Calculated results with some random noise added

The S_O-V_Hf pair in monoclinic HfO2 was studied in approximate HSE06 (remark: S_O–v_Hf(0) can rearrange into a lower defect; S_O–v_Hf can rearrange into a lower defect; the host may rearrange around v_Hf(0)), where its neutral-state association energy equals 7.78 eV.